Estimates from a network trained on simulations for possibly hypothetical materials (not first-principles results):

[ML-r2SCAN+rVV10] Sn(101)/PtGe(011) stack (remark: this method failed a lab check): work of separation = 1.46 J m-2
[ML-r2SCAN+rVV10] YH2(111)/NbAs2(20-1) stack, lattice match 4 (remark: this method failed a lab check): work of separation = 2.05 J m-2
[ML-r2SCAN+rVV10] Fm-3m Cu(111) on Pnma CaH2(100) (remark: this method failed a lab check): work of separation = 1.51 J m-2
[ML-r2SCAN+rVV10] Cu3Sn(100)/SrGa4O7(100) stack (remark: this method failed a lab check): work of separation = 1.53 J m-2
[ML-r2SCAN+rVV10] TaBO4(110)/ScNiBi(110) stack (remark: this method failed a lab check): work of separation = 1.57 J m-2
[ML-r2SCAN+rVV10] Ge4As2Te7(0001)/NiWO4(120) stack (remark: this method failed a lab check): work of separation = 0.38 J m-2
[ML-r2SCAN+rVV10] I-42d AgAlS2(101) on R-3 ZnGeO3(0001) (remark: this method failed a lab check): work of separation = 0.95 J m-2
[ML-r2SCAN+rVV10] I4/mmm NbGa3(101) on Fm-3m KCl(100) (remark: this method failed a lab check): work of separation = 0.39 J m-2